ML-r2SCAN predicts that SrIn2O4 [Pnma] has an elastic constant (C33) of 243 GPa.
ML-r²SCAN+U+rVV10 predicts that SrNiSiF$_{6}$ [P3] has an elastic constant (C33) of 54 GPa.